Neural-network predictions for known or invented materials (not first-principles results):

Calculations on La4SnAs2Se (P2/m) with ML-r2SCAN+rVV10 yield a lowest plasmon frequency of 12.3 eV.
Calculations on tetragonal YGd2O4Br (P4/mmm) with ML-r2SCAN shifted to the HSE06 gap yield an optical anisotropy Δn (589 nm) of 0.036.
Calculations on tetragonal Rh8Ag5Sb (I-4) with ML-DFT-r2SCAN yield an A^U of 0.69.
With ML-DFT-r2SCAN, we obtain for MgLaGa3O7 (P-6m2) a binding energy E_pol of a hole polaron of 321 meV.